ML estimates for materials that may not exist (not calculations):

crystal, space group, case, theory, remark, result
Eu2IrGa3, "P63/mmc, no. 194", -, ML-r2SCAN meta-GGA, -, estimated band gap 0.00 eV
Nb, Im-3m, dilute Pd solute, ML-r2SCAN meta-GGA, -, heat of solution from its element -0.89 eV
ScNb6As4, "P-6m2, no. 187", -, ML-r2SCAN meta-GGA, -, formation energy -0.72 eV/atom
carbon diselenide, "I-42d, no. 122", -, ML-r2SCAN meta-GGA, -, shear modulus 36.3 GPa
Y0.41Si0.38Al0.21O1.69 glass, -, -, ML-r2SCAN meta-GGA, a learned potential made the glass, formation energy -3.34 eV/atom
amorphous Sn29Si6Te65, -, -, ML-r2SCAN+rVV10, a learned potential made the glass, density 5.68 g/cm³
NbZnB, "C2221, no. 20", -, ML-r2SCAN meta-GGA, -, estimated band gap 0.00 eV
Ba2MgYPd4, "P2/c, no. 13", (010) slab, ML-RPBE, -, adsorption energy of O by RPBE -0.96 eV
Hf7TiSn8O32, "Fmmm, no. 69", -, ML-r2SCAN meta-GGA, -, bulk modulus 216 GPa
LaIrGe, "P213, no. 198", (100) slab, an ML model of the study of adsorption in HSE06 (starting from r2SCAN+rVV10's structures), -, adsorption energy of HCOO by HSE06 -3.15 eV
tricalcium tungstate, "R-3, no. 148", native oxygen interstitial (O_i), ML-HSE06 hybrid DFT, further charges may be stable, transition level above valence band (+1/0) 1.48 eV
NaSr3RuO6, "R-3c, no. 167", -, ML-HSE06 hybrid DFT, -, electronic permittivity 4.20
CaZrV2O8, "I-4m2, no. 119", fluorine substituting for oxygen (F_O), ML-r2SCAN with HSE06 band edges, further charges may be stable, transition level above valence band (+1/0) 3.17 eV
InFe2Co3TcNi7, "P4/mmm, no. 123", -, ML-r2SCAN meta-GGA, -, plasma frequency 4.49 eV
hexagonal InN(11-20)/SnO2(100) (P42/nmc) heterointerface, -, -, ML-r2SCAN+rVV10 with HSE06 band edges, -, valence offset (film less substrate) 1.69 eV
BaScAgSe3, "Cmcm, no. 63", "manganese substituting for scandium (Mn_Sc), under the most favorable growth conditions for the defect", ML-r2SCAN+rVV10 with HSE06 band edges, further charges may be stable, formation energy with Fermi level in mid gap 0.01 eV
Be9Zn3Se2S10, P2, -, ML-r2SCAN meta-GGA, -, static dielectric constant 7.7
LaPd2Cu2, I4/mmm, -, ML-r2SCAN meta-GGA, -, formation energy -0.47 eV/atom
ScPt/In2AsP(001) metal-semiconductor junction, -, -, ML-r2SCAN with HSE06 band edges, this method failed a lab check, electron barrier -0.23 eV
BaGe(PO4)2, "C2/m, no. 12", "nitrogen substituting for oxygen (N_O), under the most favorable growth conditions for the defect", ML-r2SCAN with HSE06 band edges, further charges may be stable, formation energy with Fermi level in mid gap 2.14 eV
LaScO3/Ba0.5Sr0.5HfO3 on KTa0.5Nb0.5O3(001), -, -, an ML model of a dielectric-dependent hybrid + SOC, this method failed a lab check, electron barrier from the first layer into the second -0.75 eV
chalcopyrite CdSiSb2, -, antimony on the cadmium site (Sb_Cd), ML-HSE06 hybrid DFT, further charges may be stable, transition level above valence band (+1/0) 0.74 eV
KAg2SbCl6, "R-3, no. 148", -, ML-HSE06 hybrid DFT, -, estimated band gap 3.88 eV
FeRhZn2, P4/mmm, (103) surface, ML-r2SCAN meta-GGA, -, work function 4.44 eV